# Estimates from a network trained on simulations for real and hypothetical materials

ML-r2SCAN+rVV10 run on amorphous Ge24Sb17Se42S17 (at.%) (remark: a learned potential made the glass) finished: density (d) = 4.45 g/cm3
ML-r2SCAN+rVV10 run on Sr3La2Sb11Ru3 [No. 134] finished: shear modulus of elasticity = 32.2 GPa
ML-r2SCAN with HSE06 band edges run on strontium gallium tantalate [No. 87], tantalum-site iron, at the allowed chemical potentials that minimize its formation energy (remark: further charges may be stable) finished: formation energy for E_F in the middle of the band gap = -0.41 eV
ML-r²SCAN run on Sn8C2N3 [No. 12], (111) surface finished: work function φ = 4.15 eV
ML-r²SCAN run on crystalline Zr3HfC4 on amorphous HfSiO4 with 4.5 O/nm² between them (remark: a learned potential made the glass; this method failed a lab check) finished: WF_eff = 3.85 eV
ML-HSEsol run on Cu4SeS3 [No. 217] finished: predicted energy band gap = 0.00 eV
ML-r2SCAN+rVV10 with HSE06 band edges run on Fm-3m HfN(100) on Cmc21 Y3GaO6(110) (remark: this method failed a lab check) finished: Φ_Bn = 0.81 eV
ML-r2SCAN+rVV10 run on phosphorus pentasulfide [No. 9] finished: predicted energy band gap = 2.57 eV
ML-r2SCAN+rVV10 run on BaZrO3 [P63/mmc], Zr and Ba on each other's sites, charge: 0 finished: formation energy of a close antisite pair = 4.81 eV
ML-r2SCAN+rVV10 with HSE06 band edges run on trigonal BaMg2Bi2(0001) deposited on orthorhombic As2O5(110) finished: valence band discontinuity ΔE_v (positive if higher in BaMg2Bi2) = 3.64 eV
ML-r²SCAN run on Rb3Ti8O8N4 [Imm2] finished: predicted energy band gap = 0.00 eV
ML-r²SCAN run on Co13Ir2 intermetallic [No. 2] finished: shear modulus of elasticity = 90 GPa